{"formula": "Cc Cu2SiSe3 (010) deposited on Cmcm La3TaO7 (001)", "xc": "ML-r2SCAN+rVV10", "remark": "this method failed a lab check", "work of separation (WoS) [J/m^2]": 1.38}
{"formula": "Pm-3m LaB6 (111) deposited on P4/mbm Ta3B2 (100)", "xc": "ML-r2SCAN+rVV10", "remark": "this method failed a lab check", "work of separation (WoS) [J/m^2]": 3.32}
{"formula": "F-43m LiZnN (110) deposited on I41/amd YVO4 (110)", "xc": "ML-r2SCAN+rVV10", "remark": "this method failed a lab check", "work of separation (WoS) [J/m^2]": 1.09}
{"formula": "I-4 Cu2ZnSnSe4(100) on Fdd2 Ag2O3(110)", "xc": "ML-r2SCAN+rVV10", "remark": "this method failed a lab check", "work of separation (WoS) [J/m^2]": 2.83}
{"formula": "Fm-3m Cu(100) on R3m KBrO3(11-20)", "xc": "ML-r2SCAN+rVV10", "remark": "this method failed a lab check", "work of separation (WoS) [J/m^2]": 0.75}
{"formula": "Fm-3m Ca(100) on Fd-3m LaRh2(111)", "xc": "ML-r2SCAN+rVV10", "remark": "this method failed a lab check", "work of separation (WoS) [J/m^2]": 1.89}
{"formula": "P6/mmm SrAg5 (0001) deposited on Pnma NdScO3 (101), coincidence cell 3", "xc": "ML-r2SCAN+rVV10", "remark": "this method failed a lab check", "work of separation (WoS) [J/m^2]": 1.19}
{"formula": "I-43d Bi4Ge3O12 (100) deposited on I-4 ZnGa2Te4 (001)", "xc": "ML-r2SCAN+rVV10", "remark": "this method failed a lab check", "work of separation (WoS) [J/m^2]": 0.84}
{"formula": "Pm-3m SrMg(111) on P-4m2 AlGaAs2(100) [zincblende (110)], fit 4", "xc": "ML-r2SCAN+rVV10", "remark": "this method failed a lab check", "work of separation (WoS) [J/m^2]": 1.55}
{"formula": "R-3m Pt3Te4(0001) on P63/mmc Cr2AlC(0001)", "xc": "ML-r2SCAN+rVV10", "remark": "this method failed a lab check", "work of separation (WoS) [J/m^2]": 2.46}
{"formula": "P42/mnm TaO2 (100) deposited on C2221 Y3TaO7 (110)", "xc": "ML-r2SCAN+rVV10", "remark": "this method failed a lab check", "work of separation (WoS) [J/m^2]": 2.09}
{"formula": "P-3m1 BaMg2P2 (10-11) deposited on Fd-3m Si (100)", "xc": "ML-r2SCAN+rVV10", "remark": "this method failed a lab check", "work of separation (WoS) [J/m^2]": 1.11}